Approximate values from a learned model for known or invented materials

| Compound | Symmetry | System | Theory | Remark | Result |
|---|---|---|---|---|---|
| orthorhombic F1 Gd1 O4 S1 | Pnma, #62 | - | ML-r2SCAN | - | compression modulus 77 GPa |
| Sm2Y4O9 | P4212 | - | ML-r2SCAN+rVV10 | 4f levels left out | estimated bandgap energy 4.57 eV |
| monoclinic Ca5 O21 Ti8 | C2/c, #15 | - | ML-HSE06 | - | electronic contribution to the dielectric constant 4.17 |
| beta-AgAlO2 | - | N incorporated on the O sublattice | ML-r2SCAN with HSE06 band edges | further charges may be stable | (0/-1) thermodynamic transition level above the valence band edge 2.05 eV |